# ML estimates for known or invented materials (not simulated directly)

3C-SiC(110)–RhSi interface by ML-r2SCAN => γ_int 2.18 J/m²
AlGaN2(000-1)–PdSn interface by ML-r2SCAN => γ_int 2.17 J/m²
β-Ga2O3(100)–W2B interface by ML-r2SCAN => γ_int 2.29 J/m²
GaN(000-1)–VN interface by ML-r2SCAN => γ_int 1.08 J/m²